Machine-learning estimates, not calculations

When Mg occupying one Si site immediately neighbouring the Na_i defect in α-quartz SiO2 is calculated with surrogate HSE06, the equilibrium binding energy at the valence band's top is 0.1 eV.
We ran ML-predicted HSE06 on the nearest-neighbour configuration of interstitial Al and Al substituting for O in α-Al2O3 (remark: shallow levels aren't counted) and found that its (+8/+6) level measured from the valence band maximum is 1.69 eV.
When one Cl atom in place of a host O atom with Ta substituting for Y as its nearest neighbour in cubic Y2O3 in Ia-3 is calculated with ML-estimated HSE06, the binding energy for Cl_O(-1) + Ta_Y(0) → Cl_O–Ta_Y(-1) is 1.17 eV.
We ran estimated HSE06 on Sn on Ga's site next to interstitial F in wurtzite GaN (remark: shallow levels aren't counted) and found that its ε(+2/0) referenced to the valence band edge is 0.12 eV.
We ran estimated r2SCAN on vacancy-mediated Hf_Be (V_Be partner) carrying total charge 0 in wurtzite BeO and found that its migration energy is 2.53 eV.
We ran surrogate HSE06 on Si on Hf's site next to interstitial Li in monoclinic HfO2 and found that its charge-conserving binding energy for Si_Hf(-2) + Li_i(+1) → Si_Hf–Li_i(-1) is 1.45 eV.
When a complex of the La-on-B substitution and a single Mg atom replacing B at nearest-neighbour separation in hexagonal BN is calculated with ML-predicted HSE06, the energy released by the reaction La_B(+1) + Mg_B(0) → La_B–Mg_B(+1) is 1.92 eV.
We ran surrogate HSE06 on Ag on the La sublattice as a nearest neighbour of La on the O sublattice in rhombohedral LaAlO3 (remark: shallow levels aren't counted) and found that its +3/+1 thermodynamic level (from VBM) is 2.59 eV.